Estimates for ideal, clean interfaces

According to surrogate r²SCAN+rVV10, chromium monoboride (010) covered by trinickel silicide (110) has a work per unit area to separate the interface into two free surfaces of 5.1 J m⁻².

According to surrogate r²SCAN+rVV10, trimolybdenum silicide (100) covered by α-W(100) has a work per unit area to separate the interface into two free surfaces of 5.4 J m⁻².

At the surrogate r²SCAN+rVV10 level, calcium(111) covered by platinum manganese (001) shows a work per unit area to separate the interface into two free surfaces of 2.8 J m⁻².

According to surrogate r²SCAN+rVV10, scandium monosulfide (100) covered by Y3Ge4(001) has a work per unit area to separate the interface into two free surfaces of 0.9 J m⁻².